Within ML-GW (G0W0@HSE06), KNi16Be12HgSe4 (#123) is found to have an estimated bandgap of 0.26 eV.
Within ML-evGW0, Cs2Li2La4Tl2S11 (#63) is found to have an estimated bandgap of 2.65 eV.
Within ML-HSE06, SmSbS4 (#142) (remark: 4f levels left out) is found to have an estimated bandgap of 2.20 eV.
CdSbAsO6 (#163) was studied in ML-HSE06, where its estimated bandgap equals 3.69 eV.
HgZnSn2Sb4 (#82) was studied in ML-HSE06, where its estimated bandgap equals 0.00 eV.
Li2Ti3Sb3 (P63/mcm) was studied in ML-HSE06, where its estimated bandgap equals 0.00 eV.
Within ML-HSE06, C5H4O2N2 (#11) is found to have an estimated bandgap of 3.95 eV.
Within ML-HSE06, NbPS2N2 (#109) is found to have an estimated bandgap of 1.23 eV.
Within ML-HSE06, Cu3AgP8 (#14) is found to have an estimated bandgap of 1.37 eV.
Within ML-HSE06, Ge6Au2S12F13 (#63) is found to have an estimated bandgap of 0.99 eV.
Ba2Co2O5 (#6) was studied in ML-HSE06, where its estimated bandgap equals 2.66 eV.
Within ML-HSE06, BaAu2AsSe4 (#23) is found to have an estimated bandgap of 0.00 eV.
Within ML-HSE06, Na2HgZnBr4 (#121) is found to have an estimated bandgap of 3.71 eV.
AgPH2Cl8 (#12) was studied in ML-HSE06, where its estimated bandgap equals 2.79 eV.
Within ML-HSE06, Na8In4Pa3SbO20 (#11) is found to have an estimated bandgap of 4.32 eV.
CaTl2S4 (#166) was studied in ML-HSE06, where its estimated bandgap equals 1.07 eV.
AgHgPS4 (I-4) was studied in ML-HSE06, where its estimated bandgap equals 2.49 eV.
Al6TcGe16SeO48 (P1) was studied in ML-HSE06, where its estimated bandgap equals 2.85 eV.
K8NaSc7Ti8O7F48 (#1) was studied in ML-HSE06, where its estimated bandgap equals 5.42 eV.
Ag2MnCr2Se6 (#12) was studied in ML-HSE06, where its estimated bandgap equals 0.20 eV.
La4B2Se2SO6 (#141) was studied in ML-G0W0 with spin-orbit coupling, where its estimated bandgap equals 3.94 eV.
Cs2PuBr2Cl4 (#12) was studied in ML-HSE06, where its estimated bandgap equals 2.56 eV.
YNi2S2 (#57) was studied in ML-HSE06, where its estimated bandgap equals 0.00 eV.
Within ML-DD-r²SCANH, SmAlO3 (Pnma) (remark: 4f levels left out) is found to have an estimated bandgap of 7.75 eV.
Ag3AsS2O2 (Aem2) was studied in ML-HSE06, where its estimated bandgap equals 1.59 eV.
Within ML-DD-RSH-CAM with spin-orbit coupling, C4H8Cl3GaO (#11) is found to have an estimated bandgap of 9.25 eV.
Within ML-HSE06+D3, Li3Be6Al3CdS13 (C2) is found to have an estimated bandgap of 4.37 eV.
Within ML-DD-RSH-CAM with spin-orbit coupling, EuTiSiO5 (#15) is found to have an estimated bandgap of 2.42 eV.
Al3O3(PO4) (R3m) was studied in ML-HSE06, where its estimated bandgap equals 7.31 eV.
Within ML-HSE06, Be2NiGe3O8 (Cm) is found to have an estimated bandgap of 2.97 eV.
Within ML-HSE06, Pr12TaNb3O28 (#12) (remark: 4f levels left out) is found to have an estimated bandgap of 4.56 eV.
Within ML-HSE06, Cs3MgF5 (#123) is found to have an estimated bandgap of 7.52 eV.